ML-r2SCAN+D3 predicts that non-crystalline Si13S8Sb6Se73 (remark: a learned potential made the glass) has a formation energy per atom (ΔE_f) of -0.14 eV/atom.
ML-r2SCAN predicts that non-crystalline Ga0.64Y0.36O1.147N0.235 (remark: a learned potential made the glass) has a formation energy per atom (ΔE_f) of -2.44 eV/atom.
ML-r2SCAN gives amorphous Si75Al25 oxynitride with 7% N (remark: a learned potential made the glass) a formation energy per atom (ΔE_f) of -2.78 eV/atom.
ML-r2SCAN gives non-crystalline 87GeO2–13Sc2O3 (mol%) (remark: a learned potential made the glass) a formation energy per atom (ΔE_f) of -2.37 eV/atom.
ML-r2SCAN gives non-crystalline Ge0.58Ta0.32Sr0.1O1.052N0.672 (remark: a learned potential made the glass) a formation energy per atom (ΔE_f) of -1.79 eV/atom.
ML-r2SCAN+D3 gives non-crystalline Ge36Sb8Te28S28 (remark: a learned potential made the glass) a formation energy per atom (ΔE_f) of -0.08 eV/atom.
ML-r2SCAN gives amorphous Si56Ti27Sc17 oxide (remark: a learned potential made the glass) a formation energy per atom (ΔE_f) of -3.06 eV/atom.
ML-r2SCAN+D3 gives non-crystalline Al15Se85 (remark: a learned potential made the glass) a formation energy per atom (ΔE_f) of -0.18 eV/atom.
ML-r2SCAN+D3 predicts that non-crystalline As24Ge22S54 (remark: a learned potential made the glass) has a formation energy per atom (ΔE_f) of -0.16 eV/atom.
ML-r2SCAN predicts that non-crystalline 39.8Y2O3–37.2La2O3–23SiO2 (mol%) (remark: a learned potential made the glass) has a formation energy per atom (ΔE_f) of -3.47 eV/atom.
ML-r2SCAN+D3 predicts that non-crystalline Ge15As3Te68Se14 (remark: a learned potential made the glass) has a formation energy per atom (ΔE_f) of 0.05 eV/atom.
ML-r2SCAN+D3 predicts that non-crystalline As30Ge11Se45Te14 (remark: a learned potential made the glass) has a formation energy per atom (ΔE_f) of -0.03 eV/atom.
ML-r2SCAN+D3 gives non-crystalline Ge13Te87 (remark: a learned potential made the glass) a formation energy per atom (ΔE_f) of 0.10 eV/atom.
ML-r2SCAN+D3 predicts that non-crystalline Ge25Sb9Te26Se40 (remark: a learned potential made the glass) has a formation energy per atom (ΔE_f) of -0.08 eV/atom.
ML-r2SCAN predicts that non-crystalline Si0.84La0.16O1.42N0.333 (remark: a learned potential made the glass) has a formation energy per atom (ΔE_f) of -2.63 eV/atom.
ML-r2SCAN+D3 gives non-crystalline Si11Ga5Te84 (remark: a learned potential made the glass) a formation energy per atom (ΔE_f) of 0.04 eV/atom.
ML-r2SCAN gives non-crystalline 65.6GeO2–26.9MgO–7.5La2O3 (mol%) (remark: a learned potential made the glass) a formation energy per atom (ΔE_f) of -2.51 eV/atom.
ML-r2SCAN predicts that non-crystalline La0.5Si0.5O1.548N0.135 (remark: a learned potential made the glass) has a formation energy per atom (ΔE_f) of -3.22 eV/atom.
ML-r2SCAN+D3 gives non-crystalline Ge42Sb19Te39 (remark: a learned potential made the glass) a formation energy per atom (ΔE_f) of 0.06 eV/atom.
ML-r2SCAN+D3 predicts that amorphous As19Sb15Ge9Te40Se17 (remark: a learned potential made the glass) has a formation energy per atom (ΔE_f) of 0.01 eV/atom.
ML-r2SCAN gives amorphous As85Mg10Ta5 oxide (remark: a learned potential made the glass) a formation energy per atom (ΔE_f) of -1.98 eV/atom.
ML-r2SCAN+D3 predicts that non-crystalline Ge44Si20Ga11S25 (remark: a learned potential made the glass) has a formation energy per atom (ΔE_f) of -0.22 eV/atom.
ML-r2SCAN predicts that non-crystalline Si0.6Y0.4O0.957N0.562 (remark: a learned potential made the glass) has a formation energy per atom (ΔE_f) of -2.54 eV/atom.
ML-r2SCAN+D3 gives non-crystalline Ge23Se69S8 (remark: a learned potential made the glass) a formation energy per atom (ΔE_f) of -0.11 eV/atom.